Machine-learning estimates, not calculations

* post-perovskite CaPtO3(110) deposited on orthorhombic CaTiO3(100): ML-estimated r²SCAN+rVV10 ideal work of separation 3.25 J/m^2
* P-6m2 LiPd(10-10) on P42/mnm MoO2(100): ML-estimated r²SCAN+rVV10 ideal work of separation 1.47 J/m^2
* hexagonal Sm(0001) deposited on orthorhombic CaAg(010): ML-estimated r²SCAN+rVV10 ideal work of separation 1.33 J/m^2
* Ibam SiS2(110) on Fm-3m CaO(100): ML-estimated r²SCAN+rVV10 ideal work of separation 0.24 J/m^2